Surrogate-model predictions

{"compound": "tetragonal Pb₂ZrTiO₆(110) [perovskite (100)]/cubic C(100)", "method": "estimated r2SCAN+rVV10", "work of separation (WoS) [J/m^2]": 2.4}